Estimated by a model fitted to DFT

According to surrogate hybrid DFT (HSE06), interstitial N neighboring an Y-on-Hf substitution in monoclinic HfO₂ in P2₁/c, No. 14 has a binding energy (positive if they attract) (between neutral defects) of 2.6 eV.
At the surrogate hybrid DFT (HSE06) level, a vacancy of O next to interstitial Ni in MgO in Fm-3m shows a binding energy (positive if they attract) (v_O(0) + Ni_i(0) + e⁻ → v_O–Ni_i(-1)) of 1.02 eV.
At the ML-predicted hybrid DFT (HSE06) level, an In-on-C substitution neighboring a Cl-on-C substitution in 3C-SiC in F4̄3m, No. 216 shows a binding energy (positive if they attract) (Cl_C(+1) + In_C(-1) → Cl_C–In_C(0)) of 0.77 eV.
According to ML-predicted hybrid DFT (HSE06), interstitial Cu neighboring a Mg-on-Si substitution in HfSiO₄ in I4₁/amd, No. 141 has a binding energy (positive if they attract) (Mg_Si(+1) + Cu_i(+2) → Mg_Si–Cu_i(+3)) of 0.67 eV.
At the ML-predicted hybrid DFT (HSE06) level, a Mo-on-Ga substitution neighboring a C-on-In substitution in CuAu-type In₀.₅Ga₀.₅As (an ordered alloy) shows a binding energy (positive if they attract) (C_In(+1) + Mo_Ga(0) + e⁻ → C_In–Mo_Ga(0)) of 0.24 eV.
According to ML-estimated hybrid DFT (HSE06), a Mg-on-Ga substitution neighboring a Ca-on-Ga substitution in beta-Ga₂O₃ has a binding energy (positive if they attract) (Ca_Ga(0) + Mg_Ga(0) → Ca_Ga–Mg_Ga(0)) of 0.55 eV.
According to ML-estimated hybrid DFT (HSE06), Y on Zr's site next to interstitial Cr in monoclinic ZrO2 in P21/c has a binding energy (positive if they attract) (Fermi level at the host's own trapped hole's level) of 0.42 eV.
According to surrogate hybrid DFT (HSE06), interstitial N neighboring interstitial F in C in Fd3̄m, No. 227 has a binding energy (positive if they attract) (between neutral defects) of 4.14 eV.
At the ML-estimated hybrid DFT (HSE06) level, a Si-on-B substitution neighboring a N-on-B antisite in hexagonal BN shows a binding energy (positive if they attract) (between neutral defects) of 1.08 eV.
According to ML-estimated hybrid DFT (HSE06), interstitial H neighboring interstitial Fe in corundum (Al₂O₃) has a binding energy (positive if they attract) (Fe_i(+2) + H_i(+1) → Fe_i–H_i(+3)) of -0.48 eV.
At the ML-predicted hybrid DFT (HSE06) level, a substitutional Pt atom neighboring a substitutional Au atom in diamond cubic Si in Fd3̄m, No. 227 shows a binding energy (positive if they attract) (Au_Si(-1) + Pt_Si(-1) → Au_Si–Pt_Si(-2)) of 1.39 eV.
According to estimated hybrid DFT (HSE06), Nb on W's site next to interstitial F in 2H-WS2 in P63/mmc has a binding energy (positive if they attract) (Nb_W(-1) + F_i(-1) → Nb_W–F_i(-2)) of -0.38 eV.